# A fitted model's guesses for real and hypothetical materials

[ML-r2SCAN] cubic Pb3U (Pm-3m): plasma frequency = 4.91 eV
[ML-r²SCAN+rVV10] cubic Cu(110) covered by cubic GdSb(100), fit 4 (remark: this method failed a lab check): work of separation = 1.83 J/m²
[ML-r2SCAN] tetragonal Ba2ZrGe2 (I4/mmm), (112) surface plane: work function = 2.48 eV
[ML-HSE06 + spin-orbit coupling] AlxGa1−xAs (x = 0.0625)/InxAl1−xP (x = 0.1875) heterostructure (substrate: GaAs(001)) (remark: this method failed a lab check): hole barrier from the first layer into the second = 0.82 eV
[ML-r²SCAN, quasi-harmonic to first order] Zr5TiN6 (P63/mcm): mean linear thermal expansion at 300 K by r2SCAN = 6.8 10⁻⁶/K
[ML-r2SCAN] monoclinic RuY2La2 (C2/m), neutral Y vacancy (V_Y), Y-rich: formation energy = 1.86 eV
[ML-r2SCAN] rhombohedral Sn4ZrNi2 (R-3m): formation energy = -0.28 eV/atom
[ML-r2SCAN] orthorhombic GaAuIr2 (Cmcm), (010) surface plane: adsorption energy of H by r2SCAN = -0.09 eV